Estimates from a network trained on simulations for possibly hypothetical materials (not first-principles results).

Compound & Functional & Remark & Electron barrier from the first layer into the second [eV] \\
\hline
β-Al$_{0.75}$In$_{0.5}$Ga$_{0.75}$O$_3$–β-(Al$_{0.25}$Ga$_{0.75}$)$_2$O$_3$ heterointerface, (010) orientation, at the in-plane lattice constant of β-Al$_{0.75}$In$_{0.25}$GaO$_3$ & an ML model of a dielectric-dependent hybrid + SOC & this method failed a lab check & 0.53 \\